Surrogate-model predictions for materials that may not exist

Task: estimate the ML-HSE06 result for Bi2 K2 Pu1 Se6 (C2/m, #12).
Answer: estimated band gap 1.4 eV

Q: What does ML-r²SCAN+rVV10 give for a-Si<sub>0.37</sub>Mg<sub>0.35</sub>Sc<sub>0.28</sub>O<sub>1.51</sub> (remark: a learned potential made the glass)?
A: The Young's modulus is 105 GPa.